Machine-learning estimates, not calculations

{"formula": "bulk 2H-WS2", "case": "interstitial Ta in the 0 charge state", "xc": "surrogate r2SCAN", "rate-limiting migration barrier [eV]": 1.66}
{"formula": "C", "case": "interstitial Ag atoms [0], diamond-cubic", "xc": "ML-HSE06", "kinetic barrier to long-range diffusion [eV]": 1.85}
{"formula": "anatase TiO2", "case": "interstitial Sb atom [-1]", "xc": "ML-predicted r2SCAN", "kinetic barrier to long-range diffusion [eV]": 1}
{"formula": "4H-SiC", "case": "vacancy-assisted In on Si sites (with V_Si) carrying total charge +1", "xc": "ML-predicted r2SCAN", "activation energy for migration [eV]": 6.7}
{"formula": "HfSiO4", "case": "substitutional Te on the O sublattice diffusing with a O vacancy with charge +1, zircon-type", "xc": "ML-HSE06", "migration barrier [eV]": 4.04}
{"formula": "Al2O3", "case": "N_int, q = +1, θ-phase", "xc": "surrogate HSE06", "diffusion barrier [eV]": 1.77}
{"formula": "Y2O3", "sg": "Ia-3", "case": "Pd interstitial with charge +1, bixbyite", "xc": "ML-estimated r2SCAN", "migration enthalpy [eV]": 0.92}
{"formula": "InGaAs2", "sg": "P-4m2", "case": "Mo migration by the interstitial mechanism, ordered zinc-blende, charge +1", "xc": "estimated HSE06", "migration barrier [eV]": 0.76}
{"formula": "GaSb", "sg": "F-43m", "case": "Ta_i [+1], zinc-blende", "xc": "ML-r2SCAN", "migration barrier [eV]": 1.33}
{"formula": "CaF2", "sg": "Fm-3m", "case": "Si migration by the interstitial mechanism, fluorite-type, charge +4", "xc": "surrogate r2SCAN", "hopping barrier for long-range diffusion [eV]": 2.45}
{"formula": "Cu2O", "sg": "Pn-3m", "case": "interstitial Br atoms with charge -1, cuprite", "xc": "estimated r2SCAN", "kinetic barrier to long-range diffusion [eV]": 0.25}
{"formula": "Si", "sg": "Fd-3m", "case": "Ga migration by the interstitial mechanism, diamond-cubic, charge 0", "xc": "ML-r2SCAN", "rate-limiting migration barrier [eV]": 1.35}